Estimated by a model fitted to DFT

zinc oxide, defect pair of a substitutional C impurity at the Zn site and a substitutional Cu impurity at the Zn site
functional: surrogate HSE06 hybrid DFT
remark: shallow levels aren't counted
(2+/+) charge transition level above the VBM: 1.82 eV